Surrogate-model predictions

Formula, Theory, Remark, Result
hexagonal PtSb(101̄1)/hexagonal Ni₃N(0001), ML-estimated r2SCAN+rVV10, -, interface separation energy 3.01 J m-2
C15 ScNi₂(111)/cubic Pd₃Sn(111), ML-estimated r2SCAN+rVV10, -, interface separation energy 3.46 J m-2
cubic Ni₃Ge(111)/fcc Th(100), ML-estimated r2SCAN+rVV10, -, interface separation energy 3.32 J m-2
marcasite-type NiSb₂(110)/tetragonal La₂O₂Te(102), ML-estimated r2SCAN+rVV10, this method failed a lab check: work of separation, interface separation energy 0.65 J m-2
TaN(112̄0) [P6̄m2]/cubic SrTl(110), ML-estimated r2SCAN+rVV10, -, interface separation energy 2.28 J m-2
Cmcm CaAg(001) on R-3m SnSb2Te4(0001), ML-estimated r2SCAN+rVV10, this method failed a lab check: work of separation, interface separation energy 1.56 J m-2
hexagonal Hf₃Al₃C₅(0001)/cubic BaNbO₃(111), ML-estimated r2SCAN+rVV10, -, interface separation energy 2.6 J m-2
hexagonal CdS(101̄0)/cubic AgBr(100), ML-estimated r2SCAN+rVV10, -, interface separation energy 0.57 J m-2
AgMg(110) coating on fluorite-structured NiSi₂(111), ML-estimated r2SCAN+rVV10, "this method has passed no lab check, and failed one on pairs that react", work of interfacial separation per unit area 2.08 J m-2
Fm-3m Co2MnSi(110) on C2/m Nb6C5(021), ML-estimated r2SCAN+rVV10, -, interface separation energy 3.15 J m-2
cubic NiAl(110)/orthorhombic SrBi₂Ta₂O₉(100), ML-estimated r2SCAN+rVV10, this method failed a lab check: work of separation, interface separation energy 1.86 J m-2
C2/m CuAl(001) on Pm-3m LaCd(100), ML-estimated r2SCAN+rVV10, -, interface separation energy 2.82 J m-2
bcc W(111)/hexagonal Pt₂Si₃(0001), ML-estimated r2SCAN+rVV10, -, interface separation energy 4.32 J m-2
hexagonal CrSb(101̄0)/fcc Ag(111), ML-estimated r2SCAN+rVV10, -, interface separation energy 1.34 J m-2
Fd-3m YIr2(111) on Fm-3m Cu(100), ML-estimated r2SCAN+rVV10, -, interface separation energy 3.11 J m-2
hexagonal Tc(0001)/tetragonal MoO₂(101), ML-estimated r2SCAN+rVV10, -, interface separation energy 3.11 J m-2
monoclinic ZrTe₃(001)/cubic KZnF₃(110), ML-estimated r2SCAN+rVV10, this method failed a lab check: work of separation, interface separation energy 0.3 J m-2
cubic LuRh₂(110)/fcc Ag(111), ML-estimated r2SCAN+rVV10, -, interface separation energy 2.67 J m-2
tetragonal NbPd₃(001)/tetragonal Mo₂B(001), ML-estimated r2SCAN+rVV10, -, interface separation energy 5.93 J m-2
tetragonal FeNi(100)/orthorhombic Sr₂SnS₄(100), ML-estimated r2SCAN+rVV10, this method failed a lab check: work of separation, interface separation energy 1.05 J m-2
Cmcm ScGe(001) on R-3m Ge4As2Te7(0001), ML-estimated r2SCAN+rVV10, this method failed a lab check: work of separation, interface separation energy 0.92 J m-2
P63/m LaBr3(10-10) on F-43m InSb(111)A, ML-estimated r2SCAN+rVV10, -, interface separation energy 0.32 J m-2
tetragonal Y₂BiO₂(001)/defect chalcopyrite ZnAl₂Se₄(100), ML-estimated r2SCAN+rVV10, this method failed a lab check: work of separation, interface separation energy 1.81 J m-2
Fm-3m La(100) on R-3m Sr3V2O8(01-12), ML-estimated r2SCAN+rVV10, this method failed a lab check: work of separation, interface separation energy 1.18 J m-2